Estimates for ideal, clean interfaces

Calculations on Pm-3m ErMg(111) on Fm-3m Co(111) with ML-estimated r²SCAN+rVV10 yield a work per unit area to separate the interface into two free surfaces of 3.2 J m-2.
With ML-estimated r²SCAN+rVV10, we obtain for TaRu (101) covered by YCu5 (10-10) a work per unit area to separate the interface into two free surfaces of 3.32 J m-2.
Calculations on CaAgAs (0001) covered by LaSeF (0001) with ML-estimated r²SCAN+rVV10 yield a work per unit area to separate the interface into two free surfaces of 1.11 J m-2.
With ML-estimated r²SCAN+rVV10, we obtain for Pm-3m Ti3AlN(110) on I4/mmm In(110) a work per unit area to separate the interface into two free surfaces of 2.95 J m-2.
Calculations on Sc2C (0001) covered by Zr (10-11) with ML-estimated r²SCAN+rVV10 yield a work per unit area to separate the interface into two free surfaces of 2.74 J m-2.
Calculations on a Be (0001) coating on aluminium diboride-type ScB2 (10−11) with ML-estimated r²SCAN+rVV10 (remark: this method has passed no lab check, and failed one on pairs that react) yield a reversible work per unit area to separate the interface into two free surfaces of 2.62 J m-2.
Calculations on Ir3Ge7 (110) covered by Co2MnSn (110) with ML-estimated r²SCAN+rVV10 yield a work per unit area to separate the interface into two free surfaces of 2.92 J m-2.
With ML-estimated r²SCAN+rVV10, we obtain for Pm-3m CuAu3(100) on R-3 In6WO12(11-20) (remark: this method failed a lab check: work of separation) a work per unit area to separate the interface into two free surfaces of 1.29 J m-2.
Calculations on P63/mmc Mo2GaC(0001) on P-3m1 PtSe2(0001) with ML-estimated r²SCAN+rVV10 yield a work per unit area to separate the interface into two free surfaces of 2.28 J m-2.
With ML-estimated r²SCAN+rVV10, we obtain for SrAg5 (11-21) covered by FeB (001) a work per unit area to separate the interface into two free surfaces of 2.08 J m-2.
Calculations on Co2AlSi2 (0001) covered by PtSb (10-10) with ML-estimated r²SCAN+rVV10 yield a work per unit area to separate the interface into two free surfaces of 1.48 J m-2.
Calculations on Fm-3m ZrC(100) on Cmcm BaPd(010) with ML-estimated r²SCAN+rVV10 yield a work per unit area to separate the interface into two free surfaces of 0.96 J m-2.
Calculations on Pm-3n Nb3Sn(110) on Pm-3n W(110) with ML-estimated r²SCAN+rVV10 yield a work per unit area to separate the interface into two free surfaces of 6.22 J m-2.
Calculations on TaAs2 (10-1) covered by CrO2 (101) with ML-estimated r²SCAN+rVV10 yield a work per unit area to separate the interface into two free surfaces of 1.68 J m-2.
With ML-estimated r²SCAN+rVV10, we obtain for Pbam Pb3O4(100) on I222 Ag2BaSnS4(001) a work per unit area to separate the interface into two free surfaces of 0.39 J m-2.
With ML-estimated r²SCAN+rVV10, we obtain for a TiN (001) coating on matlockite-type LaOCl (001) (remark: this method failed a lab check: a work of adhesion's change between two substrates) a reversible work per unit area to separate the interface into two free surfaces of 0.49 J m-2.